## Lu2SiO4S in Cmce
ML-r²SCAN results
remark: without LO-TO splitting
highest Γ-point phonon frequency: 1013 cm⁻¹

## CdCuO<sub>2</sub> in R-3m
ML-r²SCAN+U results
remark: without LO-TO splitting
highest Γ-point phonon frequency: 574 cm⁻¹

## Cs5KH6 in C2/m
ML-r²SCAN results
remark: without LO-TO splitting
highest Γ-point phonon frequency: 797 cm⁻¹

## Ti<sub>4</sub>Ge<sub>3</sub>N in R-3m
ML-r²SCAN results
remark: without LO-TO splitting
highest Γ-point phonon frequency: 524 cm⁻¹

## MgAg2SnTeSeS2 in Fmm2
ML-HSEsol results
remark: without LO-TO splitting
highest Γ-point phonon frequency: 342 cm⁻¹

## Rb<sub>2</sub>RuO<sub>3</sub>(SO<sub>3</sub>) in Pnma
ML-r²SCAN results
remark: without LO-TO splitting
highest Γ-point phonon frequency: 1166 cm⁻¹

## Ca(HSeO3)2·H2O in P-1
ML-r²SCAN results
remark: without LO-TO splitting
highest Γ-point phonon frequency: 3524 cm⁻¹

## Ge<sub>7</sub>MoO<sub>17</sub> in C2/c
ML-r²SCAN results
remark: without LO-TO splitting
highest Γ-point phonon frequency: 908 cm⁻¹

## MnAl2O4 in Fd-3m
ML-r²SCAN+U results
remark: without LO-TO splitting
highest Γ-point phonon frequency: 768 cm⁻¹

## CdHf<sub>2</sub>O<sub>5</sub> in Cmcm
ML-HSE06 results
remark: without LO-TO splitting
highest Γ-point phonon frequency: 764 cm⁻¹

## CaVF<sub>5</sub> in C2/c
ML-r²SCAN+U results
remark: without LO-TO splitting
highest Γ-point phonon frequency: 612 cm⁻¹

## SrZnTe2 in Pc
ML-HSEsol results
remark: without LO-TO splitting
highest Γ-point phonon frequency: 201 cm⁻¹

## Er2AlTe in Cmcm
ML-r²SCAN results
remark: without LO-TO splitting
highest Γ-point phonon frequency: 317 cm⁻¹

## Ca<sub>2</sub>RhVO<sub>6</sub> in P2<sub>1</sub>/c
ML-r²SCANh results
remark: without LO-TO splitting
highest Γ-point phonon frequency: 767 cm⁻¹

## Fr<sub>3</sub>Sb<sub>2</sub>Cl<sub>9</sub> in Pnma
ML-r²SCAN+rVV10 results
remark: without LO-TO splitting
highest Γ-point phonon frequency: 300 cm⁻¹

## LiTaO<sub>5</sub> in P-1
ML-r²SCAN+U results
remark: without LO-TO splitting
highest Γ-point phonon frequency: 1119 cm⁻¹